These notes report only estimates from a machine-learned model of what the named methods would give, not calculations or measurements. Some random noise has been added.

ML-estimated r2SCAN puts the interface segregation energy for an interstitial Ti atom at the interface that Si(111) forms with PtGa2 (fluorite type) (remark: an idealized interface) at about -2.2 eV.
According to ML-estimated r2SCAN, the segregation energy for an extra Co atom between lattice sites at the interface of Si(001) with an overlayer of Y (hcp) (remark: an idealized interface) equals -2.8 eV.
As for B occupying one Si site placed at the CoAl (CsCl type)-on-Si(001) interface (remark: an idealized interface), the segregation energy per dopant atom with ML-estimated r2SCAN comes out at -0.1 eV.
The ML-estimated r2SCAN value of the segregation energy (negative when the best interface site is more stable than a site inside the semiconductor) for the Zr5Ge3/SiGe(001) interface with interstitial Mn (remark: an idealized interface) is about -2.9 eV.
Within ML-estimated r2SCAN, the segregation energy (best interface site versus semiconductor bulk, negative values favour pile-up) for Te substituting for Si at an interface site in the Y3Au2 (relaxed from COD 2018283)/Si(001) stack (remark: an idealized interface) comes to -2.8 eV.
For the Ru interstitial at the interface of Au on Ge(001) (remark: an idealized interface), we find the ML-estimated r2SCAN bulk-to-interface transfer energy (dopant energy at the best interface site minus that in the semiconductor) to be about -1.3 eV.
Evaluating the segregation energy (energy change on moving the dopant from inside the semiconductor to its most stable interface site) for an interface between ZrSi2 (C49) and Ge(001) containing an interstitial Ni atom (remark: an idealized interface) with ML-estimated r2SCAN gives -1.4 eV.
The segregation energy (negative when the best interface site is more stable than a site inside the semiconductor) obtained with ML-estimated r2SCAN for an interface between amorphous HfO2 and Ge(001) containing a single B interstitial (remark: an idealized interface; a learned potential made the glass) is -6.4 eV.
ML-estimated r2SCAN | the YGe (CrB type)/Si(001) interface with Pd at an interstitial site (remark: an idealized interface) | dopant segregation energy (positive if the dopant prefers the semiconductor interior to every interface site) | -2.0 eV
For substitutional C at the interface between Pd5In3 and Ge(001) (remark: an idealized interface), the ML-estimated r2SCAN segregation energy (energy change on moving the dopant from inside the semiconductor to its most stable interface site) is -1.01 eV.
If you need the solute segregation energy (energy with the dopant at its preferred interface site less that with it in the semiconductor) for N at a site normally held by Ge at the interface of Mo3Si on Ge(110) (remark: an idealized interface), ML-estimated r2SCAN gives -2.54 eV.
For the interface segregation energy (referenced to the dopant inside the semiconductor, negative if the best interface site attracts it) for substitutional Mg on the Si site at the interface of SiGe(110) with an overlayer of SrSi (relaxed from COD 1538529) (remark: an idealized interface), the ML-estimated r2SCAN value is -2.5 eV.
